Surrogate-model predictions

Calculations on a ScNiBi(110) [F4̄3m]/MgH₂(100) [P4₂/mnm] junction with ML-predicted r²SCAN+rVV10 yield an ideal work of separation (W_sep) of 1.3 J/m2. With ML-predicted r²SCAN+rVV10, we obtain for a ScSi(001) [Cmcm]/MgBr₂(0001) [P3̄m1] junction (remark: this method failed a lab check: work of separation) an ideal work of separation (W_sep) of 0.3 J/m2. With ML-predicted r²SCAN+rVV10, we obtain for TiN(001) on Al-ended Nb2AlC(0001) (211 MAX structure) (remark: this method has passed no lab check, and failed one on pairs that react) a separation work of 1.7 J/m2. With ML-predicted r²SCAN+rVV10, we obtain for a Ni₃S₂(101̄1) [R32]/V₃Sn(100) [Pm3̄n] junction an ideal work of separation (W_sep) of 3 J/m2. Calculations on Fdd2 Y3Ge5(010) on P6/mmm LaGa2(0001) with ML-predicted r²SCAN+rVV10 yield an ideal work of separation (W_sep) of 2 J/m2. Calculations on a NiSb₂(110) [Pnnm]/WC(101̄1) [P6̄m2] junction with ML-predicted r²SCAN+rVV10 yield an ideal work of separation (W_sep) of 3.1 J/m2. Calculations on an YbIn(111) [Pm3̄m]/V₅Si₃(101) [I4/mcm] junction with ML-predicted r²SCAN+rVV10 yield an ideal work of separation (W_sep) of 2.9 J/m2. Calculations on a Ta₂GaC(0001) [P6₃/mmc]/Co₂Si(101) [Pnma] junction with ML-predicted r²SCAN+rVV10 yield an ideal work of separation (W_sep) of 5.7 J/m2.